1. Bi2Tl2Nb6MgO20 (space group R-3, no. 148), point defect Bi_Mg: ML-r2SCAN with HSE06 band edges (remark: further charges may be stable) acceptor ionization energy (0/1-) 3.00 eV
2. TiPd2Si2 (space group I4/mmm): ML-r²SCAN elastic shear modulus 48.7 GPa
3. In5GdAs2O14 (space group P1, no. 1): ML-HSE06 optical dielectric constant 4.09
4. Sn0.6Zr0.4O2/4H-SiC: ML-r2SCAN with hybrid band edges (remark: a learned potential made the glass; this method failed a lab check) conduction-edge offset (barrier for electrons) -1.09 eV
5. amorphous Ta42As40Y18 oxynitride with 36% N: ML-r²SCAN (remark: a learned potential made the glass) estimated bandgap with tail states 2.54 eV
6. rubidium calcium uranium sulfide Rb2CaUS4 (space group P2/m, no. 10): ML-r2SCAN+rVV10 conduction-band effective mass 3.6 m_0
7. intermetallic ScMgIrSn (space group F-43m, no. 216): ML-HSE06 estimated band gap 0.84 eV
8. H34C19NO3 (space group Fmmm, no. 69), temperature: 300: ML-r²SCAN isotopically pure average lattice thermal conductivity at 300 K (r2SCAN, BTE) 2.08 W/(m K)
9. amorphous Hf0.8Tb0.2O1.63N0.18 on GaN: ML-r2SCAN with hybrid band edges (remark: a learned potential made the glass; this method failed a lab check; 4f levels left out) conduction-edge offset (barrier for electrons) 1.58 eV
10. Cs2K6RbMg3F15 (space group Immm): ML-PBEsol static dielectric constant 7.8
11. glassy 57.5La2O3-42.5ZrO2 (mol%): ML-r2SCAN+rVV10 (remark: a learned potential made the glass) modulus of elasticity in tension 90 GPa
12. glassy 51.4Ta2O5-39Al2O3-9.5SiO2 (mol%): an ML model of a learned potential mass density ρm 5.41 g cm⁻³
13. vanadium gallium sulfide V5Ga2S3 (space group R-3m, no. 166), neutral point defect Va_S, S-rich: ML-r²SCAN ΔEf 3.55 eV
14. Na2SiO3 (space group Cmc21), at 300 K: ML-r²SCAN isotopically pure lattice thermal conductivity 5.6 W/(m K)
15. Fe3Si on GaN(10-10): ML-r2SCAN with HSE06 band edges (remark: this method failed a lab check) electron Schottky barrier 0.95 eV
16. DyYSn2C3 (space group P31m): ML-r2SCAN+rVV10 formation energy from the elements -0.39 eV atom⁻¹